Q: What does ML-DD-RSH-CAM give for Ti on the Al site in copper aluminum diselenide (space group I$\bar{4}$2d) (remark: further charges may be stable)?
A: The trap level E$_{t}$ − E$_{v}$ (0/−) is 2.02 eV.

Task: estimate the ML-HSE06 hybrid DFT result for Al on the C site in LiCa$_{2}$C$_{3}$H (space group P4/mbm) (remark: further charges may be stable).
Answer: trap level E$_{t}$ − E$_{v}$ (0/−) 0.65 eV

Q: What does ML-HSE06 hybrid DFT give for the Sn vacancy in SnTe (space group P1) (remark: further charges may be stable)?
A: The trap level E$_{t}$ − E$_{v}$ (0/−) is 0.01 eV.

Q: What does ML-HSE06 hybrid DFT give for Li on the Zn site in Cd$_{2}$ZnSe$_{3}$ (cadmium zinc selenide) (space group Imm2) (remark: further charges may be stable)?
A: The trap level E$_{t}$ − E$_{v}$ (0/−) is 0.03 eV.

Task: estimate the ML-HSE06 hybrid DFT result for Ta on the P site in indium phosphide (space group P6$_{3}$mc) (remark: further charges may be stable).
Answer: trap level E$_{t}$ − E$_{v}$ (0/−) 1.09 eV

Task: estimate the ML-r2SCAN+rVV10 with HSE06 band edges result for N on S's site in RaGdCuS3 (space group Cmcm) (remark: further charges may be stable).
Answer: trap level E$_{t}$ − E$_{v}$ (0/−) 0.49 eV

Q: What does ML-DD-RSH-CAM give for the P vacancy in BiPS$_{6}$SiSn (space group R3) (remark: further charges may be stable)?
A: The trap level E$_{t}$ − E$_{v}$ (0/−) is 0.89 eV.

Task: estimate the ML-r2SCAN+rVV10 with HSE06 band edges result for vanadium on the Sn site in BaSnS$_{3}$ (barium tin sulfide) (space group Pnma) (remark: further charges may be stable).
Answer: trap level E$_{t}$ − E$_{v}$ (0/−) 1.14 eV

Task: estimate the ML-DD-RSH-CAM result for N on the O site in GeN$_{8}$O$_{2}$Si$_{2}$Zr$_{4}$ (space group R$\bar{3}$m) (remark: further charges may be stable).
Answer: trap level E$_{t}$ − E$_{v}$ (0/−) 0.60 eV

Q: What does ML-r2SCAN+rVV10 with HSE06 band edges give for Cr on the S site in FrCr$_{5}$S$_{8}$ (francium chromium sulfide) (space group C2/m) (remark: further charges may be stable)?
A: The trap level E$_{t}$ − E$_{v}$ (0/−) is 1.46 eV.

Q: What does ML-HSE06 hybrid DFT give for N on the O site in fluorite thoria (remark: further charges may be stable)?
A: The trap level E$_{t}$ − E$_{v}$ (0/−) is 2.16 eV.

Task: estimate the ML-r2SCAN with HSE06 band edges result for F on the O site in layered lithium niobite (remark: further charges may be stable).
Answer: trap level E$_{t}$ − E$_{v}$ (0/−) 1.57 eV